{"compound": "O15 Pd3 Sn3 W1", "space_group": "I4/m", "method": "ML-r²SCAN", "formation energy per atom [eV atom⁻¹]": -1.28}
{"compound": "In7 Tm1", "space_group": "R32", "method": "ML-r²SCAN", "formation energy per atom [eV atom⁻¹]": -0.19}
{"compound": "La3 N11 Si6", "space_group": "P4bm", "method": "ML-r²SCAN", "formation energy per atom [eV atom⁻¹]": -1.52}
{"compound": "Ge2 La1 Pd3", "space_group": "C2/m", "method": "ML-r²SCAN", "formation energy per atom [eV atom⁻¹]": -0.82}
{"compound": "Ca14Ti7GaH14O36", "space_group": "R3", "method": "ML-r²SCAN", "formation energy per atom [eV atom⁻¹]": -2.62}
{"compound": "Ca2 K2 O7 Si2", "space_group": "C2/m", "method": "ML-r²SCAN", "formation energy per atom [eV atom⁻¹]": -2.98}
{"compound": "Ce3 Cu4 Tm4", "space_group": "P4/mmm", "method": "ML-r²SCAN", "formation energy per atom [eV atom⁻¹]": -0.13}
{"compound": "Cs1 Mo3 O9", "space_group": "P6/mmm", "method": "ML-r²SCAN+rVV10", "formation energy per atom [eV atom⁻¹]": -2.16}